Surrogate-model predictions

{"formula": "In(110) deposited on CuAu3(100)", "xc": "surrogate r2SCAN+rVV10", "work of separation [J m-2]": 2.22}
{"formula": "Co(0001)/lithium metasilicate-type Li2SiO3(100)", "xc": "surrogate r2SCAN+rVV10", "remark": "this method failed a lab check: a work of adhesion's change between two substrates", "work of separation [J m-2]": 0.55}
{"formula": "P21/m PbTi3O7(100) on Fdd2 Au2O3(010)", "xc": "surrogate r2SCAN+rVV10", "work of separation [J m-2]": 1.38}
{"formula": "Pm-3m LaZn(110) on Fddd Sc2Se3(001)", "xc": "surrogate r2SCAN+rVV10", "remark": "this method failed a lab check: work of separation", "work of separation [J m-2]": 1.48}
{"formula": "Im-3m Na(111) on Pnma CoB(001)", "xc": "surrogate r2SCAN+rVV10", "work of separation [J m-2]": 1.75}
{"formula": "P4/mmm K2PdCl4(100) on Pnma TlAgTe(100)", "xc": "surrogate r2SCAN+rVV10", "work of separation [J m-2]": 0.42}
{"formula": "Mo(110) deposited on Pd5B2(100)", "xc": "surrogate r2SCAN+rVV10", "work of separation [J m-2]": 4.07}
{"formula": "KTaO3(100) deposited on SrF2(110)", "xc": "surrogate r2SCAN+rVV10", "work of separation [J m-2]": 0.51}